Estimated by a model fitted to DFT

According to ML-predicted HSE06 hybrid DFT, As on Ga's site next to Ge on Ga's site in beta-Ga2O3 (C2/m) has a binding energy (positive if they attract) (As_Ga(+2) + Ge_Ga(+1) → As_Ga–Ge_Ga(+3)) of -0.66 eV.

At the surrogate HSE06 hybrid DFT level, a N-for-O substitution adjacent to vanadium in an interstitial position in rutile (titanium dioxide) shows a binding energy (positive if they attract) (N_O(+5) + vanadium_i(+3) → N_O–vanadium_i(+8)) of -0.41 eV.

According to surrogate HSE06 hybrid DFT, the Cu-P pair (Cu_Al–P_O) in theta-alumina (C2/m) has a binding energy (positive if they attract) (between neutral defects) of 2.97 eV.

According to ML-predicted HSE06 hybrid DFT, the Nb-Fe pair (Nb_Hf–Feᵢ) in m-hafnium oxide has a binding energy (positive if they attract) (Nb_Hf(+1) + Fe_i(+3) → Nb_Hf–Fe_i(+4)) of -0.56 eV.

According to ML-HSE06 hybrid DFT, the Pd-Te pair (Pd_Si–Te_Si) in silicon (Si) (remark: shallow levels aren't counted) has a transition level above valence band (+1/0) of 0.69 eV.

At the ML-predicted HSE06 hybrid DFT level, the Ge-Sr pair (Ge_Si–Sr_C) in 4H-silicon carbide shows a binding energy (positive if they attract) (Fermi level at the valence band's top) of 0.27 eV.

At the ML-estimated HSE06 hybrid DFT level, Al on Zr's site next to Na on Hf's site in HfZrO4 (Pc) (an ordered alloy) shows a binding energy (positive if they attract) (Al_Zr(-1) + Na_Hf(-3) → Al_Zr–Na_Hf(-4)) of -0.12 eV.

According to surrogate HSE06 hybrid DFT, the Hf-Si pair (Hf_In–Si_O) in cubic indium oxide has a binding energy (positive if they attract) (Fermi level at mid-gap) of -1.33 eV.